the AlAs$_{1-x}$Sb$_{x}$ (x = 0.75)–GaAs heterointerface, (001) orientation, at the in-plane lattice constant of InP was studied in ML-HSE06 with spin–orbit coupling (remark: this method failed a lab check), where its conduction band offset of GaAs with respect to AlAs$_{0.25}$Sb$_{0.75}$ equals -0.6 eV.

CdGeF6·6H2O (P21/c, monoclinic) was studied in ML-r²SCAN+rVV10, where its E$_{f}$ equals -1.6 eV atom⁻¹.

non-crystalline SnO$_{2}$-Ga$_{2}$O$_{3}$-In$_{2}$O$_{3}$ (21.4 mol% Ga$_{2}$O$_{3}$ and 4.4 mol% In$_{2}$O$_{3}$, balance SnO$_{2}$) was studied in ML-r²SCAN+rVV10 (remark: a learned potential made the glass), where its mass density (ρ) equals 6.3 g/cm³.

single-layer ZrNCl/Ir (110) was studied in ML-r²SCAN+rVV10, where its unrelaxed interfacial cleavage energy equals 0.6 J m-2.

Within ML-r²SCAN+rVV10, the rhombohedral Sb (0001)/γ′-Cu$_{3}$Al (100) interface (remark: this method failed a lab check) is found to have a work of separation (WoS) of 1.1 J m-2.

PbURbIO$_{9}$ (P6$_{3}$22, no. 182) was studied in ML-r2SCAN, where its effective mass of holes equals 7 m_e.

Within ML-r²SCAN+D3, amorphous Ge18Ga82 (remark: a learned potential made the glass) is found to have a formation energy E$_{f}$ of -0.5 eV atom⁻¹.

Within ML-r2SCAN, non-crystalline Si$_{0.64}$Sc$_{0.2}$Y$_{0.16}$O$_{1.11}$N$_{0.47}$ (remark: a learned potential made the glass) is found to have a formation energy E$_{f}$ of -2.6 eV atom⁻¹.

Within ML-HSE06, the (001) surface of C2SiO6 (C2/c) (from the bulk band edges) is found to have a VBM depth below vacuum of 9.9 eV.

Within ML-RPBE, the (0001) face of PbPtAc (P6$_{3}$/mmc, no. 194) is found to have a DFT-RPBE OH adsorption energy of -1.7 eV.

O migration by the interstitial mechanism in AlAsO4 (P213) (path: the easiest) was studied in ML-HSE06 on a learned potential's paths, where its migration barrier equals 0.9 eV.

Interstitial H in Bi2OS2 (P4/nmm) was studied in an ML model of the study of a defect (r²SCAN+rVV10, against HSE06's band edges) (remark: further charges may be stable), where its ΔH$_{f}$ of the defect at E$_{F}$ = E$_{VBM}$ + E$_{g}$/2 in its most favorable growth limit equals 0.5 eV.

non-crystalline Te$_{84}$Hf$_{16}$ was studied in ML-r²SCAN with HSE06's shift (remark: a learned potential made the glass; this method failed a lab check), where its estimated Tauc gap equals 0.8 eV.

The (010) surface of Ca4SnAs4 (Cc) was studied in ML-r2SCAN, where its VBM depth below vacuum equals 3.8 eV.

Li2Mg3BeGa2Se8 (P-4) was studied in ML-r²SCAN+rVV10, where its bulk modulus equals 49 GPa.

Within ML-r²SCAN+rVV10, InBa$_{2}$NaSe$_{3}$ (R3m, no. 160) is found to have an estimated bandgap of 1.8 eV.

Pt7Sn3 (Pmc21) was studied in ML-r2SCAN, where its plasma frequency equals 2.6 eV.

hexagonal BeO (11$\bar{2}$0)/orthorhombic TlAgTe (001) was studied in ML-r²SCAN+rVV10 with HSE06 band edges, where its valence band offset of BeO with respect to TlAgTe equals -4.1 eV.

A neutral vacancy on the Pd sublattice (V$_\text{Pd}$) in Al$_{2}$Pd$_{3}$ (I4/mmm, no. 139) (Pd-rich) was studied in ML-r2SCAN, where its formation enthalpy equals 1.5 eV.

Within ML-r2SCAN, the (010) face of LiK$_{3}$Si$_{4}$ (P2$_{1}$/c, no. 14) is found to have a VBM depth below vacuum of 2.5 eV.

Within ML-r2SCAN, WZn$_{2}$CaN$_{4}$ (Pmn2$_{1}$, no. 31) (remark: without LO-TO splitting) is found to have a top zone-centre optical mode of 906 cm⁻¹.

VNi$_{2}$ on Si (111) was studied in ML-r²SCAN with HSE06 band edges (remark: this method failed a lab check), where its Schottky barrier height for electrons equals 0.6 eV.

Within ML-r²SCAN+rVV10, the orthorhombic MoP$_{2}$ (010)/monoclinic Pt$_{3}$Si (11$\bar{1}$) interface (remark: this method failed a lab check) is found to have a work of separation (WoS) of 2.4 J m-2.

Bi$_{4}$OTe$_{3}$BrF$_{3}$ (P3m1, no. 156) was studied in ML-r²SCAN+rVV10, where its E$_{f}$ equals -1.2 eV atom⁻¹.

Sn$_{2}$Sc$_{2}$NbMg (Pbam, no. 55) was studied in ML-r2SCAN, where its bulk modulus equals 84 GPa.

The (110) face of Cd$_{2}$ZnSeS$_{2}$ (Cmc2$_{1}$, no. 36) (from the bulk band edges) was studied in ML-r²SCAN+rVV10, where its VBM depth below vacuum equals 6.2 eV.

Within ML-HSE06, non-crystalline Si$_{0.57}$Ta$_{0.3}$Al$_{0.13}$O$_{1.87}$N$_{0.14}$ (remark: a learned potential made the glass) is found to have an estimated bandgap with tail states of 4.2 eV.

Within ML-r2SCAN, B$_{2}$N$_{2}$Se (P1, no. 1) is found to have an estimated bandgap of 1.7 eV.

the SrHf$_{x}$Ti$_{1-x}$O$_{3}$ (x = 0.75)–Ba$_{0.5}$Sr$_{0.5}$Zr$_{0.75}$Sn$_{0.25}$O$_{3}$ heterointerface, (001) orientation, at the in-plane lattice constant of Sr$_{0.5}$Pb$_{0.5}$HfO$_{3}$ was studied in an ML model of a dielectric-dependent hybrid with spin–orbit coupling (remark: this method failed a lab check), where its conduction band offset of Ba$_{0.5}$Sr$_{0.5}$Zr$_{0.75}$Sn$_{0.25}$O$_{3}$ with respect to SrHf$_{0.75}$Ti$_{0.25}$O$_{3}$ equals 1.0 eV.

Ba migration by the vacancy mechanism in Ba6GeCu (P-31c) (path: the easiest) was studied in ML-r²SCAN on a learned potential's paths, where its migration barrier equals 0.4 eV.

A neutral vacancy on the N sublattice (V$_\text{N}$) in ScCa$_{3}$N$_{3}$ (P6$_{3}$/m, no. 176) (N-rich) was studied in ML-r2SCAN, where its formation enthalpy equals 3.0 eV.

Within ML-r2SCAN, AgCdS$_{2}$O$_{8}$ (C2/m, no. 12) (at 300 K) is found to have an isotopically pure lattice thermal conductivity of 1.7 W m-1 K-1.